Within ML-HSE06, the (01-12) surface of Ca3(AsO4)2 (R-3m) (from the bulk band edges) is found to have an IP of 8.00 eV.

Within ML-r2SCAN, non-crystalline Fe63Al17B20 (remark: a learned potential made the glass) is found to have a ρ of 6.38 g/cm^3.

Na6MnCl8 (Fm-3m) was studied in ML-r2SCAN+U, where its electron band mass equals 2.19 m_0.

Within ML-r2SCAN with HSE06 band edges, Cu(i) in BaMo4O8(PO4)2 (No. 121) (remark: further charges may be stable) is found to have an acceptor level (-1/0) above E_v of 2.93 eV.

Within ML-r2SCAN+rVV10, amorphous As6Se66Te28 (remark: a learned potential made the glass) is found to have a ρ of 4.77 g/cm^3.

Within ML-r2SCAN+rVV10, the In(101)/SnS monolayer contact is found to have an unrelaxed separation energy per unit area of 0.50 J/m2.

Pb(001) on TiO2(110) (rutile structure) was studied in ML-r2SCAN+rVV10 with HSE06 band edges, where its electron barrier height equals 0.52 eV.

Within ML-HSE06, SrSb2Ga4O12 (No. 15) is found to have an estimated energy band gap of 4.22 eV.

Within ML-r2SCAN+D3, glassy Ge27As23Sb50 (remark: a learned potential made the glass) is found to have an E_form of 0.01 eV per atom.

monolayer ZrS2 on ZrSiTe was studied in ML-r2SCAN+rVV10 with HSE06 band edges (remark: this method failed a lab check), where its electron barrier height equals 0.29 eV.

Within ML-r2SCAN+U, NiCr3O6 (Pc) is found to have a Drude plasma energy ħΩ_p of 0.61 eV.

Within ML-r2SCAN+rVV10, Ba2MgZrSe5 (No. 36) (temp. 300 K) is found to have a κ_lat without phonon-isotope scattering of 1.25 W/(m·K).

The (100) surface of rock salt germanium arsenide was studied in ML-PBEsol, where its electron work function equals 4.59 eV.

Within ML-r2SCAN, the (10-10) surface of Ti4CuO2 (No. 164) is found to have an E_surf of 1.75 J/m2.

Sr6La9In40Pt15 (No. 115) was studied in ML-r2SCAN, where its Drude plasma energy ħΩ_p equals 2.66 eV.

SrCaGaGe (No. 38) was studied in ML-r2SCAN, where its bulk modulus B_0 equals 41.3 GPa.